Surrogate-model predictions

compound; space group; case; theory; remark; result
cubic In2O3; -; iron–carbon complex (Fe(i)–C(i)); estimated HSE06; shallow levels aren't counted; charge-state transition level (6+/4+) referenced to the VBM 0.98 eV
α-quartz SiO2; -; cadmium–aluminum complex (Cd(Si)–Al(Si)); surrogate HSE06; -; binding energy of the complex for (Al(Si)–Cd(Si))^{×} from Al(Si)^{×} + Cd(Si)^{×} (> 0 is attractive) 1.25 eV
La2O3; P-3m1; diffusion of lanthanum-site lithium via lanthanum vacancies, hexagonal, net charge -5; ML-predicted r2SCAN; -; migration barrier 1.18 eV
Al2O3; R-3c; diffusion of aluminum-site antimony via aluminum vacancies, corundum, triply negative; ML-estimated r2SCAN; -; migration barrier 2.62 eV
2H-MoS2; -; sodium–hydrogen complex (Na(i)–H(i)); ML-HSE06; shallow levels aren't counted; charge-state transition level (2+/0) referenced to the VBM 0.49 eV
2H-WSe2; P63/mmc; Ge on W's site next to O on Se's site; surrogate HSE06; -; binding energy of the complex for EF at the CBM (> 0 is attractive) 0.15 eV
monoclinic HfO2; -; tellurium–boron complex (Te(O)–B(Hf)); ML-estimated HSE06; shallow levels aren't counted; charge-state transition level (5+/3+) referenced to the VBM 1.11 eV
4H-SiC; -; lithium–vacancy complex (Li(i)–V(Si)); ML-predicted HSE06; shallow levels aren't counted; charge-state transition level (0/−) referenced to the VBM 1.5 eV
rutile SnO2; -; boron–silver complex (B(Sn)–Ag(Sn)); estimated HSE06; -; binding energy of the complex for (Ag(Sn)–B(Sn))^{••} from Ag(Sn)^{•} + B(Sn)^{•} (> 0 is attractive) 1.01 eV
ZB InP; -; tantalum–cadmium complex (Ta(In)–Cd(In)); ML-HSE06; shallow levels aren't counted; charge-state transition level (+/0) referenced to the VBM 1.26 eV
cubic GaSb; -; niobium–hafnium complex (Nb(Ga)–Hf(Ga)); surrogate HSE06; -; binding energy of the complex for (Hf(Ga)–Nb(Ga))^{•} from Hf(Ga)^{•} + Nb(Ga)^{×} (> 0 is attractive) 0.1 eV
SrTiO3; I4/mcm; Re(i) diffusion, tetragonal, triply positive; ML-predicted HSE06; -; migration barrier 2.04 eV
AlN; P63mc; B(i) diffusion, wurtzite, singly positive; ML-HSE06; -; migration barrier 1.24 eV
rutile GeO2; -; chromium–magnesium complex (Cr(i)–Mg(Ge)); surrogate HSE06; -; binding energy of the complex for (Mg(Ge)–Cr(i))^{×} from Mg(Ge)′′ + Cr(i)^{••} (> 0 is attractive) 2.45 eV
monoclinic Ga2O3; -; zinc–silver complex (Zn(Ga)–Ag(Ga)); estimated HSE06; -; binding energy of the complex for Fermi level at the host's own trapped hole's level (> 0 is attractive) 0.19 eV
C; Fd-3m; hydrogen–hafnium complex (H(i)–Hf(C)); estimated HSE06; shallow levels aren't counted; charge-state transition level (+/0) referenced to the VBM 2.78 eV
wurtzite GaN; -; iron–niobium complex (Fe(i)–Nb(Ga)); ML-HSE06; -; binding energy of the complex for (Nb(Ga)–Fe(i))^{•••} from Nb(Ga)^{••} + Fe(i)^{•} (> 0 is attractive) -0.84 eV
zinc-blende ZnSe; F-43m; Fe on Zn's site next to interstitial Fe; ML-predicted HSE06; shallow levels aren't counted; charge-state transition level (2+/+) referenced to the VBM 0.5 eV
CuAu-type In0.5Ga0.5As; -; tellurium–rhenium complex (Te(As)–Re(In)), alloy in an ordered configuration; surrogate HSE06; shallow levels aren't counted; charge-state transition level (2+/+) referenced to the VBM 0.12 eV
ZB GaAs; -; iron–beryllium complex (Fe(Ga)–Be(Ga)); ML-predicted HSE06; shallow levels aren't counted; charge-state transition level (−/2−) under the CBM 0.55 eV
cubic ZnTe; -; sulfur–cadmium complex (S(Te)–Cd(Zn)); surrogate HSE06; -; binding energy of the complex for (Cd(Zn)–S(Te))^{×} from Cd(Zn)^{×} + S(Te)^{×} (> 0 is attractive) 0.22 eV
CdTe; F-43m; diffusion of cadmium-site lanthanum via cadmium vacancies, zinc-blende, singly negative; ML-r2SCAN; -; migration barrier 1.43 eV
InGaZnO4; P2/m; hafnium–beryllium complex (Hf(In)–Be(Ga)), alloy in an ordered configuration; ML-estimated HSE06; shallow levels aren't counted; charge-state transition level (2+/+) referenced to the VBM 0.01 eV
Y3Al5O12; Ia-3d; diffusion of oxygen-site sulfur via oxygen vacancies, garnet, doubly positive; ML-r2SCAN; -; migration barrier 1.83 eV
AlAs; F-43m; La(i) diffusion, zinc-blende, triply positive; surrogate HSE06; -; migration barrier 1.56 eV
ordered Hf0.5Zr0.5O2; Pc; sodium–fluorine complex (Na(Zr)–F(O)), alloy in an ordered configuration; ML-estimated HSE06; -; binding energy of the complex for neutral defects (> 0 is attractive) 5.22 eV
baddeleyite (ZrO2); -; vacancy–boron complex (V(Zr)–B(Zr)); ML-estimated HSE06; -; binding energy of the complex for neutral defects (> 0 is attractive) 1.16 eV
BeO; P63mc; As migration by the interstitial mechanism, wurtzite, charge 0; estimated r2SCAN; -; migration barrier 1.17 eV
ZnO; P63mc; Ni migration by the vacancy mechanism, wurtzite, on Zn's site, paired with a vacancy of Zn, charge 0; ML-estimated r2SCAN; -; migration barrier 1.31 eV
Ge; Fd-3m; diffusion of germanium-site gallium via germanium vacancies, diamond-cubic, singly negative; ML-estimated r2SCAN; -; migration barrier 0.86 eV
CaF2; Fm-3m; Se migration by the vacancy mechanism, fluorite-type, on F's site, paired with a vacancy of F, charge 0; surrogate HSE06; -; migration barrier 2.14 eV
MgO; Fm-3m; Cl migration by the vacancy mechanism, rock-salt, on O's site, paired with a vacancy of O, charge +1; ML-estimated r2SCAN; -; migration barrier 4.78 eV